Estimates for ideal, clean interfaces

| compound | method | remark | work of separation [J/m²] |
|---|---|---|---|
| TaO₂ (110)/InGaN₂ (010) [wurtzite (10-10)] interface | ML-r2SCAN+rVV10 | this method failed a lab check: work of separation | 2.15 |
| Fd-3m LaPt2(100) on I41md NbAs(001) | ML-r2SCAN+rVV10 | - | 3.35 |
| RuAs₂ (010)/B₆O (0001) interface | ML-r2SCAN+rVV10 | - | 2.68 |
| CoSi₂ (111)/CaCd₂As₂ (0001) interface | ML-r2SCAN+rVV10 | this method failed a lab check: work of separation | 1.39 |
| Pm-3m ErMg(111) on Pm-3m NdZn(111) | ML-r2SCAN+rVV10 | - | 2.7 |
| Pm-3n Nb3Sn(110) on P21/m ZrSe3(001) | ML-r2SCAN+rVV10 | this method failed a lab check: work of separation | 2.36 |
| Cu (100)/Pd₄S (001) interface | ML-r2SCAN+rVV10 | - | 3.66 |
| ZrW₂ (110)/SiC₂N₄ (110) interface | ML-r2SCAN+rVV10 | this method failed a lab check: work of separation | 1.92 |